Si-terminated Ti3SiC2(0001) covered by Ag(001) was studied in ML-r2SCAN+rVV10 (remark: this method failed a lab check), where its reversible work per unit area to separate the interface into two free surfaces equals 2.3 J/m².

Within ML-r2SCAN+rVV10, TiO2-terminated BaTiO3(001) covered by Pb(001) (remark: this method failed a lab check) is found to have a reversible work per unit area to separate the interface into two free surfaces of 0.6 J/m².

BaF2(110) covered by Cd(0001) was studied in ML-r2SCAN+rVV10 (remark: this method failed a lab check), where its reversible work per unit area to separate the interface into two free surfaces equals 0.4 J/m².

Within ML-r2SCAN+rVV10, CoAl(110) on SiO2(110) (rutile structure) (remark: this method failed a lab check) is found to have a reversible work per unit area to separate the interface into two free surfaces of 1.1 J/m².

Within ML-r2SCAN+rVV10, Mo(110) on OsO2(110) (rutile structure) (remark: this method failed a lab check) is found to have a reversible work per unit area to separate the interface into two free surfaces of 3.9 J/m².

Within ML-r2SCAN+rVV10, Mo2N(001) covered by Co(0001) (remark: this method failed a lab check) is found to have a reversible work per unit area to separate the interface into two free surfaces of 3.7 J/m².

O-terminated PtCoO2(01−11) covered by Bi(0001) was studied in ML-r2SCAN+rVV10 (remark: this method failed a lab check), where its reversible work per unit area to separate the interface into two free surfaces equals 1.1 J/m².

tungsten carbide-structured TaN(10−10) covered by Pb(001) was studied in ML-r2SCAN+rVV10 (remark: this method failed a lab check), where its reversible work per unit area to separate the interface into two free surfaces equals 0.8 J/m².